Note: every value here is a machine-learned estimate of the named method's result; none was calculated or measured. Some random noise has been added.

The value we adopt for the estimated r2SCAN interfacial work of separation (both surfaces relaxed, impurity retained by the one that binds it more strongly) of Hf-ended SrHfO3(010) (orthorhombic perovskite structure) coated with Pt(001), with 13.5 atoms of S per square nanometre at the boundary (remark: not checked against measurements) is 0.4 J/m2.
For Ag(111) on VN(001) (rock salt structure) with 3.6 Cl atoms per square nanometre where the two meet (remark: this method has passed no lab check, and failed one on pairs that react), estimated r2SCAN+rVV10 gives the work of separation (relaxed separated slabs minus the joined interface, per unit area, with the impurity on its preferred side) as 0.71 J/m².
For a system consisting of an interface between CoSi2 (fluorite type) and Si(111) containing substitutional Zn (remark: an idealized interface), the estimated r2SCAN interface segregation energy (referenced to the dopant inside the semiconductor, negative if the best interface site attracts it) is -1.51 eV.
Within estimated HSE06, the attachment energy (one extra neutral interstitial joining a neutral cluster, positive if bound) for a single Mn interstitial attached to a single Mg4V defect in germanium comes to 2.38 eV.
In the estimated r2SCAN description of the Pd/SiGe(001) heterointerface hosting Te occupying one Si site (remark: an idealized interface), the minimum segregation energy (interface minus semiconductor interior, at the most favourable site) is -2.1 eV.
Here the film-substrate work of separation (including relaxation, with the impurity remaining on the surface where it is more stable) for the In(101)-on-TaN(10-10) (tungsten carbide structure) interface carrying 7.1 Zr atoms per square nanometre (remark: this method has passed no lab check, and failed one on pairs that react) is given by estimated r2SCAN+rVV10 as 2.97 J/m2.
If you need the interfacial work of separation (both surfaces relaxed, impurity retained by the one that binds it more strongly) for TiSi-ended Mn5Si3-type Ti5Si3(10-11) coated with In(101), with 1.1e15 Mg atoms per square centimetre at the boundary (remark: not checked against measurements), estimated r2SCAN gives 1.3 J/m2.
Modelling the Cu_i defect in the interfacial region of amorphous HfTiO4/Si(001) (remark: an idealized interface; a learned potential made the glass) with estimated r2SCAN, one finds that the best-site segregation energy is about -0.29 eV.
Here the dopant segregation energy for substitutional Bi where RuO2 meets Si(001) (remark: an idealized interface) is given by estimated r2SCAN as -1.50 eV.
For the dopant segregation energy of C occupying one Si site at the buried interface of Sb (arsenic type)-covered Si(001) (remark: an idealized interface), estimated r2SCAN yields 0.01 eV.
Evaluating the binding energy (cost of moving the two defects far apart, all species neutral) for As substituting for Hf and the Br_O substitutional defect on neighbouring sites in Hf0.5Zr0.5O2 in hafnia's polar orthorhombic form, with Hf and Zr in alternate (001) planes with estimated HSE06 gives 1.7 eV.
The estimated r2SCAN prediction for the segregation energy per atom (most stable interface position minus a position inside the semiconductor) of a single Ga atom replacing Ge located at the Ge(111)/Sn boundary (remark: an idealized interface) is about -0.39 eV.
